Estimated by a model fitted to DFT

| Compound | Functional | Remark | Work of separation [J/m²] |
|---|---|---|---|
| interface between Ca(111) and CoSi(110) | ML-r2SCAN+rVV10 | this method has passed no lab check, and failed one on pairs that react | 2.45 |
| cubic RbBr(100) with a tetragonal Sn(100) overlayer | ML-r2SCAN+rVV10 | this method failed a lab check: work of separation | 0.23 |
| interface between Re(0001) and TaB(111) | ML-r2SCAN+rVV10 | this method has passed no lab check, and failed one on pairs that react | 5.12 |
| Pm-3m NiAl(110) on Fm-3m Pb(111) | ML-r2SCAN+rVV10 | - | 1.67 |
| hexagonal GaN(10-10) with a cubic ZrMo2(100) overlayer | ML-r2SCAN+rVV10 | this method failed a lab check: work of separation | 3.21 |
| rutile IrO2(100) with a fcc Ni(111) overlayer | ML-r2SCAN+rVV10 | - | 2.88 |
| antifluorite Rh2P(111) with a CsCl-type TmTl(111) overlayer | ML-r2SCAN+rVV10 | - | 2.97 |
| monoclinic NbSb2(10-1) with a hexagonal Re(0001) overlayer | ML-r2SCAN+rVV10 | - | 2.35 |
| bcc Cr(110) with a hexagonal La(0001) overlayer | ML-r2SCAN+rVV10 | - | 2.76 |
| bcc Ta(110) with a rhombohedral Ti8C5(01-15) overlayer | ML-r2SCAN+rVV10 | - | 3.87 |
| rhombohedral SrCN2(01-12) with a hexagonal CuScO2(10-10) overlayer | ML-r2SCAN+rVV10 | - | 0.66 |
| Fm-3m Ni(100) on Pm-3m ScRh3(100) | ML-r2SCAN+rVV10 | - | 4.58 |
| Fd-3m NdMg2(110) on F-43m NiMnSb(110) | ML-r2SCAN+rVV10 | - | 2.29 |
| trigonal SiTe2(0001) with a tetragonal HfH2(101) overlayer | ML-r2SCAN+rVV10 | - | 1.56 |
| tetragonal MnO2(110) with a bcc Ta(110) overlayer | ML-r2SCAN+rVV10 | this method failed a lab check: work of separation | 3.77 |
| R-3m Sr3V2O8(01-12) on Pnma LaCrO3(001) | ML-r2SCAN+rVV10 | - | 1.6 |
| hexagonal Sr(10-10) with a tetragonal CoSn2(110) overlayer | ML-r2SCAN+rVV10 | - | 1.8 |
| trigonal Cs2PtC2(11-20) with a tetragonal TiH2(101) overlayer | ML-r2SCAN+rVV10 | this method failed a lab check: work of separation | 0.88 |
| Fm-3m Ni(111) on C2/c BiO2(11-1) | ML-r2SCAN+rVV10 | this method failed a lab check: work of separation | 2.31 |
| orthorhombic Y3GaO6(110) with a tetragonal HfO2(001) overlayer | ML-r2SCAN+rVV10 | - | 1.54 |
| hexagonal CaAgP(10-10) with an orthorhombic ScSi(010) overlayer | ML-r2SCAN+rVV10 | this method failed a lab check: work of separation | 1.92 |
| hexagonal Tb(0001) with a monoclinic Ni3Sn4(100) overlayer | ML-r2SCAN+rVV10 | - | 3.41 |
| orthorhombic YCuS2(100) with a cubic SnF3(100) overlayer | ML-r2SCAN+rVV10 | - | 0.77 |
| tetragonal RbAlF4(001) with an orthorhombic CaMnO3(010) overlayer | ML-r2SCAN+rVV10 | - | 0.59 |
| cubic AuZn(100) with a monoclinic TaSe3(001) overlayer | ML-r2SCAN+rVV10 | - | 1.24 |
| MoSi2-type OsAl2(001) with a tetragonal Ti5Si4(001) overlayer | ML-r2SCAN+rVV10 | this method failed a lab check: work of separation | 3 |
| orthorhombic Pd2B(010) with a hexagonal Nd(0001) overlayer | ML-r2SCAN+rVV10 | - | 3.16 |
| tetragonal CuInS2(101) with a fluorite CaF2(111) overlayer | ML-r2SCAN+rVV10 | - | 0.43 |
| cubic YPd3(100) with a TiSi2(001) [Cmcm] overlayer | ML-r2SCAN+rVV10 | - | 3.55 |
| hexagonal LaGa2(0001) with a hexagonal Cr2AlC(10-10) overlayer | ML-r2SCAN+rVV10 | - | 1.94 |
| trigonal MgI2(01-11) with a hexagonal ZnO(10-10) overlayer | ML-r2SCAN+rVV10 | - | 0.92 |
| L10 MnPt(001) with a body-centered tetragonal In(110) overlayer | ML-r2SCAN+rVV10 | - | 2.66 |